Values estimated by a neural network for known or invented materials (not first-principles results).

Calculations on non-crystalline SiAsSbSe (atomic ratio Si:As:Sb:Se = 14:9:14:63) with an ML model of a learned potential yield a density of 4.08 g/cm³.

Calculations on amorphous As60Al20Y20 oxynitride with 22% N with an ML model of a learned potential yield a density of 4.23 g/cm³.

With an ML model of a learned potential, we obtain for amorphous Ta61As34La5 oxide a density of 5.63 g/cm³.

Calculations on non-crystalline Si19Ta7.3Al7O66.7 with an ML model of a learned potential yield a density of 3.36 g/cm³.

Calculations on non-crystalline Si18.7Y13.1Mg5.6O62.6 with an ML model of a learned potential yield a density of 3.53 g/cm³.

With an ML model of a learned potential, we obtain for non-crystalline GeSiTeSe (atomic ratio Ge:Si:Te:Se = 16:30:16:38) a density of 3.80 g/cm³.

Calculations on amorphous Ta52Ge48 oxynitride with 33% N with an ML model of a learned potential yield a density of 5.88 g/cm³.

With an ML model of a learned potential, we obtain for glassy Si0.98La0.02Ox a density of 2.26 g/cm³.